Estimated by a model fitted to DFT

formula	space group	case	theory	result
rutile SnO2	P42/mnm	Be_Sn substitution next to carbon at an oxygen site	ML-HSE06	energy gain upon Be_Sn(0) + C_O(+4) → Be_Sn–C_O(+4) 6.06 eV
4H-SiC	-	single In atom replacing C in the first coordination shell of the Be-on-Si substitution	ML-HSE06	binding energy (positive if they attract) (Fermi level at the valence band's top) 3.42 eV
zinc-blende ZnTe	-	one C atom in an interstitial position as a nearest neighbour of Ni at an interstitial site	surrogate HSE06	binding energy (positive if they attract) (C_i(0) + Ni_i(+1) → C_i–Ni_i(+1)) 0.64 eV
diamond cubic Si	Fd-3m	H at an interstitial site as a nearest neighbour of an interstitial Na atom	ML-predicted HSE06	Fermi-level-dependent binding energy at the conduction band's bottom 1 eV
B1 MgO	-	Be on Mg's site next to Sc on Mg's site	ML-predicted HSE06	pair binding energy (Be_Mg(-1) + Sc_Mg(0) → Be_Mg–Sc_Mg(-1)) 0.75 eV
beta-Si3N4	P63/m	complex of a single B atom replacing Si and substitutional Sb on the Si site at nearest-neighbour separation	estimated HSE06	binding energy (positive if they attract) (between neutral defects) 4.25 eV
wurtzite BeO	-	As on O's site next to Li on Be's site	ML-HSE06	stabilization energy of the pair in As_O(+2) + Li_Be(-1) → As_O–Li_Be(+1) 2.35 eV
bulk hexagonal BN	-	interstitial Na next to interstitial O	surrogate HSE06	neutral-state association energy 3.51 eV
w-AlN	-	Y replacing an Al atom beside N at an Al site	surrogate HSE06	binding energy (positive if they attract) (N_Al(-1) + Y_Al(0) → N_Al–Y_Al(-1)) 0.92 eV
monoclinic ZrO2	-	Si at a site normally held by Zr with Be on the Zr sublattice as its nearest neighbour	ML-estimated HSE06	binding energy (positive if they attract) (between neutral defects) 1.12 eV
HfSiO4	I41/amd	Ti at a site normally held by Si in the first coordination shell of Mg substituting for Si	estimated HSE06	binding energy (positive if they attract) (Mg_Si(-2) + Ti_Si(-1) → Mg_Si–Ti_Si(-3)) -0.67 eV
cubic BAs	F-43m	complex of Cl in place of one As atom and Sc replacing a B atom	ML-HSE06	binding energy (Fermi level at mid-gap) 0.9 eV
α-quartz SiO2	P3221	Se_O-O_i pair	ML-HSE06	charge-neutral pair binding energy 2.48 eV
hexagonal La2O3	-	Ga substituting for O paired with an O_i interstitial	surrogate HSE06	binding energy associated with Ga_O(-2) + O_i(-2) → Ga_O–O_i(-4) 0.1 eV
wurtzite GaN	P63mc	Ga_i defect immediately neighbouring a single Ga interstitial	ML-predicted HSE06	binding energy associated with Ga_i(+2) + Ga_i(+3) → Ga_i–Ga_i(+5) -2.14 eV
baddeleyite-type HfO2	-	complex of one K atom in an interstitial position and the O monovacancy at nearest-neighbour separation	ML-HSE06	energy gain upon v_O(+2) + K_i(+1) → v_O–K_i(+3) 0 eV
zircon-type ZrSiO4	-	S occupying one O site as a nearest neighbour of the Ni interstitial	ML-estimated HSE06	neutral binding energy 0.43 eV
crystalline InGaZnO4, with Ga and Zn ordered in rows	-	one W atom in place of a host Zn atom with the Y-on-In substitution as its nearest neighbour	ML-HSE06	pair binding energy for a Fermi level at the valence band's top -0.02 eV
wurtzite ZnO	-	Ta_Zn-Na_i pair	surrogate HSE06	association energy for Ta_Zn(+3) + Na_i(+1) → Ta_Zn–Na_i(+4) -1.36 eV
diamond-cubic Ge	Fd-3m	Ge vacancy beside a Te atom occupying a Ge site	ML-predicted HSE06	reaction energy gain for Te_Ge(+2) + v_Ge(-4) → Te_Ge–v_Ge(-2) 2.7 eV
diamond	-	O on the C sublattice and one Na atom in an interstitial position on neighbouring sites	surrogate HSE06	association energy for O_C(0) + Na_i(+1) → O_C–Na_i(+1) 1.48 eV
bixbyite Sc2O3	-	N on O's site next to interstitial F	estimated HSE06	neutral complex dissociation energy 1.95 eV
β-Ga2O3	-	H_i defect in the first coordination shell of the Cl interstitial	estimated HSE06	binding energy (Fermi level at mid-gap) -0.03 eV
quartz-type GeO2	-	Y atom occupying a Ge site next to a K interstitial	ML-estimated HSE06	fixed-charge binding energy for Y_Ge(-1) + K_i(-1) → Y_Ge–K_i(-2) 0.05 eV